These calculated values have been blurred a little, so none is exact

A N substitutional on O paired with a Hf substitutional on Al in rhombohedral perovskite lanthanum aluminate was studied in approximate HSE06 hybrid DFT, where its binding energy E_b (isolated defects minus complex) for Hf_{Al}• + N_{O}′ -> (Hf_{Al}–N_{O})× equals 0.41 eV.

F in an interstitial position paired with an Al substitutional on Si in α-quartz silica was studied in approximate HSE06 hybrid DFT (remark: Al_Si–F_i can rearrange into a lower defect), where its double acceptor level (1−/2−) above E_v equals 3.61 eV.

A Lu substitutional on Hf paired with a F substitutional on O in monoclinic hafnium oxide (P2_1/c, no. 14) was studied in approximate HSE06 hybrid DFT, where its donor level (1+/0) above E_v equals 0.25 eV.

H in an interstitial position paired with a B substitutional on Mg in MgO (magnesium oxide) was studied in approximate HSE06 hybrid DFT, where its binding energy E_b (isolated defects minus complex) for Fermi level in the middle of the gap equals 0.86 eV.

Interstitial In (In_{i}) diffusion in zircon-type hafnium silicate (I4_1/amd, no. 141) (+3 charge state) was studied in approximate r2SCAN meta-GGA, where its migration barrier along [0 0 1] equals 0.7 eV.

Interstitial Hf (Hf_{i}) diffusion in zircon-type ZrSiO4 (I4_1/amd, no. 141) (+4 charge state) was studied in approximate r2SCAN meta-GGA, where its migration barrier along [0 0 1] equals 0.82 eV.

Within approximate HSE06 hybrid DFT, Sn at a substitutional site paired with C at a substitutional site in Si (silicon) is found to have a binding energy E_b (isolated defects minus complex) for Fermi level at the conduction band minimum of 0.97 eV.

Within approximate HSE06 hybrid DFT, In on Ga's site next to a vacancy of Ga in beta-Ga2O3 (C2/m) (remark: In_Ga–v_Ga(+1) can rearrange into a lower defect; In_Ga–v_Ga can rearrange into a lower defect; the host may rearrange around In_Ga–v_Ga(+1)) is found to have a donor level (1+/0) above E_v of 0.95 eV.

Within approximate r2SCAN meta-GGA, interstitial C (C_{i}) diffusion in ZnTe (zinc telluride) (neutral) is found to have an energy barrier for three-dimensional migration of 0.95 eV.

A missing O atom in A-type lanthanum oxide was studied in approximate HSE06 hybrid DFT, where its double donor level (2+/1+) above E_v equals 3.47 eV.

P on In's site next to P on In's site in zinc-blende InP (F-43m) was studied in approximate HSE06 hybrid DFT, where its binding energy E_b (isolated defects minus complex) for neutral pair from neutral constituents equals 0.33 eV.

A N substitutional on O paired with Ga on the Zn site in monoclinic InGaZnO4 (IGZO) (P2/m, no. 10) (long-range-ordered alloy) was studied in approximate HSE06 hybrid DFT (remark: Ga_Zn–N_O(+4) may not be converged), where its transition level (4+/1+) above E_v equals 0.5 eV.

Within approximate r2SCAN meta-GGA, N-vacancy-assisted migration of N-site P in TiN (titanium nitride) is found to have an energy barrier for three-dimensional migration of 3.61 eV.

Ga on Ge's site next to Ga on Ge's site in rutile GeO2 (P42/mnm) was studied in approximate HSE06 hybrid DFT, where its binding energy E_b (isolated defects minus complex) for neutral pair from neutral constituents equals 0.55 eV.

Within approximate HSE06 hybrid DFT, Hf on Zr's site next to a vacancy of O in monoclinic ZrO2 (P21/c) is found to have a donor level (1+/0) above E_v of 3.34 eV.

Within approximate HSE06 hybrid DFT, a Mg substitutional on Al paired with a Hf substitutional on Al in theta-alumina is found to have a donor level (1+/0) above E_v of -0.3 eV.